The (110) surface of LiNiIrF6 (space group P42nm) (from the bulk band edges) was studied in ML-r2SCAN+U, where its ionisation energy equals 6.9 eV. Within ML-r2SCAN with hybrid band edges, the a-In0.7Ta0.3O1.8/AlGaAs2 insulator-semiconductor interface (remark: a learned potential made the glass; this method failed a lab check) is found to have a conduction-band offset ΔE_c (In0.7Ta0.3O1.8 relative to AlGaAs2) of -0.9 eV.